Estimated by a model fitted to DFT

Crystal  Space group  Case  Method  Remark  Result
alpha-GaN  -  Si_N-Lu_Ga pair  ML-predicted HSE06 hybrid DFT  shallow levels aren't counted  (0/1−) level's depth below the conduction band minimum 1.45 eV
diamond-cubic Ge  -  In_Ge-Al_Ge pair  ML-predicted HSE06 hybrid DFT  -  Eb (energy released on pairing) for Al_Ge′ + In_Ge′ + h⁺ → (Al_Ge–In_Ge)′ -0.27 eV
zinc-blende SiGe  -  Be_i-Mg_Ge pair, an ordered alloy  surrogate HSE06 hybrid DFT  -  Eb (energy released on pairing) for neutral pair from neutral constituents 2.24 eV
B4 ZnO  -  O_i-Zr_Zn pair  surrogate HSE06 hybrid DFT  -  Eb (energy released on pairing) for neutral pair from neutral constituents 0.82 eV
bixbyite In2O3  Ia-3  Cl_O-Cl_O pair  ML-estimated HSE06 hybrid DFT  -  Eb (energy released on pairing) for EF at midgap -0.29 eV
tetragonal ZrO2  P42/nmc  interstitial C (C_i) diffusion, 2- charge state  ML-predicted HSE06 hybrid DFT  -  migration barrier 1.62 eV
rutile TiO2  P42/mnm  Br on O's site next to Br on O's site  surrogate HSE06 hybrid DFT  shallow levels aren't counted  (4+/2+) level relative to the valence band maximum 0.5 eV
4H-SiC  P63mc  Ge on Si's site next to Ru on C's site  estimated HSE06 hybrid DFT  shallow levels aren't counted  (3+/2+) level's depth below the conduction band minimum 2.38 eV
ZrSiO4  I41/amd  Mo_Si-C_O pair  ML-HSE06 hybrid DFT  -  Eb (energy released on pairing) for C_O′ + Mo_Si^{•} → (C_O–Mo_Si)^{×} 2.86 eV
quartz (SiO2)  P3221  Li_i-Al_Si pair  ML-estimated HSE06 hybrid DFT  shallow levels aren't counted  donor ionization energy (1+/0) 7.47 eV
monoclinic Ga2O3  -  Mo_Ga-F_O pair  estimated HSE06 hybrid DFT  -  Eb (energy released on pairing) for neutral pair from neutral constituents 0.07 eV
monoclinic HfO2  P21/c  vacancy of Hf next to interstitial Be  ML-HSE06 hybrid DFT  shallow levels aren't counted  (0/2−) level relative to the valence band maximum 1.54 eV
rhombohedral LaAlO3  -  Hf_La-Be_La pair  ML-estimated HSE06 hybrid DFT  -  Eb (energy released on pairing) for neutral pair from neutral constituents 4.6 eV
alpha-SnO  -  S_O-N_O pair  surrogate HSE06 hybrid DFT  -  Eb (energy released on pairing) for N_O′ + S_O^{×} + 2 h⁺ → (N_O–S_O)^{•} 0.45 eV
InGaZnO4  P2/m  V_O-Sb_Zn pair, an ordered alloy  surrogate HSE06 hybrid DFT  -  Eb (energy released on pairing) for EF at the VBM -1.86 eV
GaSb-I  -  W_Ga-Mo_Ga pair  estimated HSE06 hybrid DFT  shallow levels aren't counted  donor ionization energy (1+/0) 0.45 eV
sapphire (Al2O3)  -  O_i-Co_i pair  ML-predicted HSE06 hybrid DFT  shallow levels aren't counted  (3+/2+) level relative to the valence band maximum 0.87 eV
zinc-blende AlAs  F-43m  diffusion of Al-site Ga via Al vacancies, 3- charge state  surrogate r2SCAN meta-GGA  -  migration barrier 1.92 eV
Si-I  -  Mn_i-C_i pair  ML-HSE06 hybrid DFT  -  Eb (energy released on pairing) for C_i^{×} + Mn_i^{×} → (C_i–Mn_i)^{×} 2.25 eV
zinc-blende ZnS  F-43m  Se on S's site next to Zr on Zn's site  ML-HSE06 hybrid DFT  -  Eb (energy released on pairing) for Se_S^{×} + Zr_Zn^{••} → (Se_S–Zr_Zn)^{••} 0.08 eV
HfZrO4  Pc  Be_Hf-Al_Zr pair, an ordered alloy  ML-HSE06 hybrid DFT  shallow levels aren't counted  (0/1−) level's depth below the conduction band minimum 4.28 eV
Cu2O  Pn-3m  vacancy of O next to interstitial K  estimated HSE06 hybrid DFT  -  Eb (energy released on pairing) for V_O^{×} + K_i^{•} → (V_O–K_i)^{•} 0.22 eV
CuAu-type InGaAs2  -  Ni_i-Si_In pair, an ordered alloy  estimated HSE06 hybrid DFT  -  Eb (energy released on pairing) for Si_In^{•} + Ni_i^{×} → (Si_In–Ni_i)^{•} 0.14 eV
molybdenite (MoS2)  P63/mmc  V_S-Hf_Mo pair  estimated HSE06 hybrid DFT  -  Eb (energy released on pairing) for EF at the CBM -0.37 eV